# A fitted model's guesses for possibly hypothetical materials

- β-In0.5Al1.5O3/β-Al0.5In0.25Ga1.25O3 heterostructure, (010) orientation, at the in-plane lattice constant of β-In0.5Ga1.5O3: an ML model of a dielectric-dependent hybrid + spin-orbit coupling (remark: this method failed a lab check) conduction band offset E_c(β-Al0.5In0.25Ga1.25O3) − E_c(β-Al1.5In0.5O3) -0.6 eV
- melt-quenched amorphous SiAlYON (23.5 at.% Si, 10.3 at.% Al, 7.4 at.% Y, 29.4 at.% O and 29.4 at.% N): ML-r2SCAN+rVV10 (remark: a learned potential made the glass) gravimetric density 3.4 g cm⁻³
- MgZn5Sb2Te5 (space group P2/c), (010) surface, from the bulk band edges: ML-r2SCAN+rVV10 ionization potential 4.9 eV
- CoRh2F9 (space group P-3m1), (01-11) surface: ML-DFT-r2SCAN surface energy γ 0.7 J/m²
- La8Zn4CoHg4 (space group C2/m, no. 12): ML-DFT-r2SCAN enthalpy of formation -0.4 eV atom⁻¹
- SiP2 (silicon diphosphide) (space group Pbam, no. 55), P-site N, under the most favorable growth conditions for the defect: ML-r2SCAN+rVV10 with HSE06 band edges (remark: further charges may be stable) midgap formation energy 1.2 eV
- melt-quenched amorphous SnS3: ML-r2SCAN+D3 (remark: a learned potential made the glass) ΔE_form -0.2 eV atom⁻¹
- LaMgNi2 (space group P6_3/mmc, no. 194): ML-DFT-r2SCAN G 27 GPa
- MoP(10-11) on a CdTe(100) substrate: ML-r2SCAN+rVV10 (remark: this method failed a lab check) work per unit area to separate the interface into two free surfaces 1.6 J/m²
- Ti6Ge (space group P2_1/m, no. 11): ML-DFT-r2SCAN enthalpy of formation -0.2 eV atom⁻¹
- melt-quenched amorphous aluminum strontium titanium hafnium oxide (Sr/(Al+Sr+Ti+Hf) = 0.28, Ti/(Al+Sr+Ti+Hf) = 0.2, Hf/(Al+Sr+Ti+Hf) = 0.14): ML-r2SCAN+rVV10 (remark: a learned potential made the glass) gravimetric density 4.6 g cm⁻³
- LiAcGa6Se6S2 (space group P1, no. 1): ML-DFT-r2SCAN ε_elec from r2SCAN 6.8
- CuAg2Pd4Au2 (space group Pmc2_1, no. 26): ML-r2SCAN+rVV10 G 44 GPa
- MgZn2O3 (space group Imm2, no. 44), antisite O on the Zn sublattice: ML-r2SCAN with HSE06 band edges (remark: further charges may be stable) transition level ε(0/−1) measured from the VBM 2.2 eV
- La2Te2S (space group R-3m), As on S's site: ML-r2SCAN+rVV10 with HSE06 band edges (remark: further charges may be stable) transition level ε(0/−1) measured from the VBM 0.3 eV
- Ni4C3Te5 (space group R3, no. 146): ML-DFT-r2SCAN predicted band-gap energy 0.0 eV